Within ML-r2SCAN with HSE06 band edges, Ru on S's site in RbAg3S2 (space group C2/m) (in the growth that favours it most) (remark: further charges may be stable) is found to have a defect formation energy at mid-gap of 3.97 eV.
Within ML-r2SCAN+U, a (131) slab of orthorhombic MnSn2SbO8 (space group Cmmm, no. 65) (from the bulk band edges) is found to have a VBM depth below vacuum of 6.82 eV.